Estimates, from a fitted model

Columns: ML-estimated incompressibility [GPa]; ML-estimated Debye θ [K]; ML-estimated thermal conductivity [W/(m K)]; ML-estimated enthalpy of formation [eV/atom]
P2Ni3: 178 407 20 -0.53
Cr4C: 143 598 10 -0.10
NaMnIBr2: 17.6 144 0.68 -1.3
Ba2CaCu2(BiO4)2: 65 300 1.6 -1.9
Ga1.4Dy0.6Ti2O7 [Fd-3m, No. 227]: 213 585 2.1 -3.1
La2Ti2Se7: 61 234 0.57 -1.7
V2Ir3: 283 387 25 -0.41
H4AuO2: 23.2 201 1.7 -0.68
Mo7Si6: 227 595 15 -0.43
ZrRhFe: 165 325 10 -0.55
Ba2PS6: 31.9 233 1.2 -1.4
Y0.98Mn0.02: 42.0 239 9 -0.07
Na3CaH5 [I4/mcm]: 27.7 496 4.2 -0.37
HfC0.8004Si0.0696: 215 479 23 -1.1
Ba0.92Ni4Sb9.4Sn2.6: 77 253 13 -0.31
V2Ge3: 134 460 3.7 -0.22
CdGa2Se1.6S2.4: 45.6 252 2.1 -0.9
Sr6Si2NF: 45.8 294 0.9 -1.1
Sn4Te3O11: 56 289 2.6 -1.5
ScCuS: 95 381 17 -1.2
FePd2.76Rh0.24: 187 318 42 -0.14
Mn3Cu2S8: 73 330 2.6 -0.63
Tb4Zr(SeO)4: 96 295 1.7 -3.0
Co(ClO3)2: 23.1 274 2.3 -0.32
Mo0.89Re0.11: 280 437 60 -0.03
potassium osmate(VI): 54 290 2.2 -1.6
GaClO: 31.6 280 6.4 -1.9
strontium bromate [Pa-3, No. 205]: 32.2 256 1.7 -0.8
AlCo2C: 208 540 26 -0.25
Ni8Pd [I4/mmm]: 185 426 140 -0.02
Ti0.96Hf0.04C0.98: 242 888 38 -1.0
Al0.6Bi1.4Te3: 34.0 158 0.76 -0.31